Estimates, from a fitted model

Columns: ML-estimated band gap [electronvolts]; ML-estimated volume per atom [Å³ per atom]; ML-estimated thermal conductivity [W/(m K)]
BaSm$_{2}$MnS$_{5}$ = 1.86 24 1.0
Sr2Ni0.25Fe0.74S0.36Se0.54O6 (C2/m) = 2.43 12.8 2.3
rhombohedral Li$_{2}$SiTeO$_{6}$ (R3, rhombohedral) = 5.12 9.9 4.4
Nd$_{4}$InSb$_{0.75}$As$_{0.25}$S$_{9}$ = 2.05 23 0.69
Gd$_{2}$CuS$_{4}$ = 1.58 21 1.4
K$_{3}$Tb$_{3}$P$_{4}$S$_{16}$ = 3.02 25 1.2
monoclinic CaAgBO$_{3}$ (P2$_{1}$/c, monoclinic) = 3.48 12.7 2.2
trigonal LiO$_{2}$RbZn (P$\bar{3}$m1, trigonal) = 4.10 14.0 2.7
Cd$_{0.2}$Ga$_{0.9}$As$_{0.8}$Te$_{0.1}$ = 1.13 24 4.4
Cs2TiAg2O4 = 3.00 21 0.78
CdSe0.97S0.03 = 1.74 28 5.0
Na$_{2}$Ca(GeSe$_{3}$)$_{2}$ = 2.33 27 0.8
AsOsO = 1.51 13.3 14
Sc(InS$_{2}$)$_{3}$ = 1.56 22 1.5
ScBa2YS5 = 2.58 26 1.1
Ba3P2Se3.96Te0.04O16 = 4.89 15.6 1.4